Estimated by a model fitted to DFT

Pt(111) on ThO2(111) (fluorite structure) / ML-r2SCAN+rVV10 (remark: this method failed a lab check: a work of adhesion's change between two substrates) / work of separation: 1.26 J/m²
C-ended Ti3AlC(111) covered by In(101) / ML-r2SCAN+rVV10 (remark: this method has passed no lab check, and failed one on pairs that react) / work of separation: 2.11 J/m²
I4/mmm NbGa3(112) on Fm-3m Rb2Te(111) / ML-r2SCAN+rVV10 (remark: this method failed a lab check: work of separation) / work of separation: 0.44 J/m²
R-3m HgIn(10-14) on C2/c Ba2ZnO3(001) / ML-r2SCAN+rVV10 (remark: this method failed a lab check: work of separation) / work of separation: 0.91 J/m²
perovskite CaSnO3(100)/rhombohedral BiAlO3(11-20) / ML-r2SCAN+rVV10 / work of separation: 3.2 J/m²
orthorhombic PdP2O6(210)/tetragonal PbTiO3(100) / ML-r2SCAN+rVV10 / work of separation: 0.96 J/m²
anti-ThCr2Si2-type Gd2BiO2(103)/orthorhombic Sr2Ta2O7(010) / ML-r2SCAN+rVV10 (remark: this method failed a lab check: work of separation) / work of separation: 0.89 J/m²
cubic Ir3Ge7(110)/hexagonal Co(0001) / ML-r2SCAN+rVV10 / work of separation: 3.25 J/m²